# Neural-network predictions for known or invented materials

Fe on As's site in Ba2SrAs4 (space group Fdd2) was studied in ML-r2SCAN+rVV10 with HSE06 band edges (remark: further charges may be stable), where its transition level above valence band (0/-1) equals 0.96 eV.
bilayer Sr3Si2O5(OH)4 (space group 185) was studied in ML-r2SCAN+rVV10 (remark: this method failed a lab check), where its work of separation equals 0.436 J/m².
ML HfS2/TiSe2 was studied in ML-r2SCAN+rVV10 with HSE06 band edges (remark: this method failed a lab check), where its electron barrier equals 0.58 eV.
Within ML-r2SCAN meta-GGA, a-SiO2/(Ca,In)O_x/a-HfO2 (Ca:In = 75:25 in the interlayer) (remark: a learned potential made the glass; this method failed a lab check; the HfO2 is largely crystalline) is found to have a threshold shift of -0.733 V.
HgZn2Si3As6 (space group Fdd2) was studied in ML-r2SCAN meta-GGA, where its shear modulus equals 43.2 GPa.
the manganese ruthenium gallium antimonide Mn3RuGaSb5 (space group R3m) was studied in ML-r2SCAN+rVV10, where its predicted band gap equals 0.00 eV.
Within ML-r2SCAN meta-GGA, a (111) slab of calcium tantalum oxide Ca4TaO4 (space group P4/nmm) is found to have a work function of 2.46 eV.
A (010) slab of AlAgSeS (space group Cc) was studied in ML-r2SCAN+rVV10, where its ionization energy equals 6.13 eV.
a film of P-3m1 MgI2(0001) on P63/mmc Mg3BN3(10-10) was studied in ML-r2SCAN+rVV10 with HSE06 band edges, where its valence offset (film less substrate) equals -2.46 eV.
GaSb covered by amorphous Hf0.9Mg0.1O1.9 was studied in ML-r2SCAN with hybrid band edges (remark: a learned potential made the glass; this method failed a lab check), where its electron barrier equals 2.37 eV.
CrF10C8O12 (space group P-1) was studied in ML-HSE06 hybrid DFT, where its electronic permittivity equals 2.23.
Ca3La3Pd4 (space group R-3) was studied in ML-r2SCAN+rVV10, quasi-harmonic to first order, where its mean linear thermal expansion at 300 K by r2SCAN equals 13.4 10⁻⁶/K.
Within ML-r2SCAN meta-GGA, Cr3Nb3Ti9Hf2As11 (space group P2/m) is found to have a bulk modulus of 138 GPa.
Within ML-r2SCAN meta-GGA, the Pd-Cu-Sn compound PdCu2Sn4 (space group P-6m2) is found to have an energy of formation of -0.08 eV/atom.
A (011) slab of Ba-Sn-Rh compound BaSnRh6 (space group Immm) was studied in ML-r2SCAN meta-GGA, where its work function equals 2.94 eV.
Within ML-r2SCAN meta-GGA, the (112) surface of CaNi2SiP (space group P4/nmm) is found to have a work function of 3.92 eV.